Surrogate-model predictions for known or invented materials:

- non-crystalline zirconium lanthanum barium oxide (La/(Zr+La+Ba) = 0.2, Ba/(Zr+La+Ba) = 0.09): ML-r2SCAN+rVV10 (remark: a learned potential made the glass) formation energy per atom (E_form) -3.7 eV atom⁻¹
- non-crystalline silicon strontium oxide (Sr/(Si+Sr) = 0.25): ML-r2SCAN+rVV10 (remark: a learned potential made the glass) formation energy per atom (E_form) -3.1 eV atom⁻¹
- non-crystalline Ga-As-Ge-Zr (38 at.% As, 8 at.% Ge and 8 at.% Zr, balance Ga): ML-r2SCAN+rVV10 (remark: a learned potential made the glass) formation energy per atom (E_form) -0.2 eV atom⁻¹
- non-crystalline zirconium hafnium silicon titanium oxide (Zr₀.₅₅Hf₀.₂Si₀.₁₇Ti₀.₀₈O₂): ML-r2SCAN+rVV10 (remark: a learned potential made the glass) formation energy per atom (E_form) -3.5 eV atom⁻¹